Surrogate-model predictions

Within ML-predicted HSE06, interstitial F next to a Li_i interstitial in monoclinic ZrO2 is found to have a Fermi-level-dependent binding energy at the host's own trapped hole's level of 0.09 eV.
The Li interstitial neighboring the vanadium interstitial in Ge-I was studied in ML-estimated hybrid DFT (HSE06), where its binding energy (positive if they attract) (Fermi level at the valence band's top) equals -0.23 eV.
An extra Na atom between lattice sites with Cd on the In sublattice as its nearest neighbour in bixbyite In2O3 was studied in estimated HSE06, where its complex binding energy with E_F at the host's own trapped hole's level equals -0.1 eV.
Within surrogate HSE06, a vacancy on the Sc site beside Cd in place of one Sc atom in cubic Sc2O3 (remark: shallow levels aren't counted) is found to have a thermodynamic charge transition level (+1/0) from the valence band of 0.93 eV.
Si on Al's site next to interstitial Fe in α-Al2O3 (space group R-3c) was studied in ML-HSE06 (remark: shallow levels aren't counted), where its E(-1/-3) − E_VBM equals 7.75 eV.
Within surrogate HSE06, Ba_Ti + V_Ti complex carrying total charge -6 in TiO2 (space group P42/mnm) (rutile) is found to have a migration barrier of 2.1 eV.
The Co_i defect with Se occupying one As site as its nearest neighbour in ZB GaAs was studied in ML-estimated HSE06, where its binding energy for all-neutral constituents equals -0.11 eV.
A nearest-neighbor pair of carbon substituting for silicon and substitutional boron on the silicon sublattice in beta-Si3N4 (space group P63/m) was studied in ML-HSE06 (remark: shallow levels aren't counted), where its location of ε(0/-1) above the valence band edge equals 1.65 eV.
Substitutional indium on the boron sublattice paired with silicon at a boron site in h-BN (space group P63/mmc) was studied in estimated HSE06 (remark: shallow levels aren't counted), where its thermodynamic charge transition level (+1/0) from the valence band equals 3.26 eV.
Within ML-HSE06, the 1NN complex of Sc on the Al sublattice with an interstitial Fe atom in wurtzite AlN (space group P63mc) (remark: shallow levels aren't counted) is found to have a ε(+3/+2) − E_V of 0.23 eV.
The Fe_Sn-V_O pair in litharge-type SnO was studied in estimated HSE06, where its binding energy (attraction positive) for Fe_Sn(0) + v_O(0) → Fe_Sn–v_O(0) equals 0.16 eV.
The P_O substitutional defect and the O_i defect on neighbouring sites in polar orthorhombic HfO2 was studied in surrogate HSE06, where its binding energy (attraction positive) for P_O(-1) + O_i(-2) → P_O–O_i(-3) equals 0.26 eV.
Sb(i)^+1 in GeO2 (α-quartz) was studied in ML-estimated r2SCAN, where its migration enthalpy equals 0.92 eV.
Substitutional Zn on the Mg sublattice beside N in place of one O atom in rock-salt MgO was studied in ML-estimated HSE06 (remark: shallow levels aren't counted), where its (+1/0) level measured from the valence band maximum equals 1.21 eV.
Within surrogate HSE06, Sc occupying one Si site in the first coordination shell of Sn substituting for Si in low quartz (SiO2) is found to have a defect-pair binding energy for Sc_Si(-1) + Sn_Si(0) → Sc_Si–Sn_Si(-1) of -0.12 eV.
Within ML-predicted HSE06, the Sc_Zn-W_Zn pair in zinc-blende ZnSe (space group F-43m) (remark: shallow levels aren't counted) is found to have a +3/+2 level relative to the VBM of 0.77 eV.